Surrogate-model predictions for materials that may not exist:

amorphous Si48Al46La6 oxide | ML-DFT (r2SCAN) (remark: a learned potential made the glass) | formation energy -3.06 eV/atom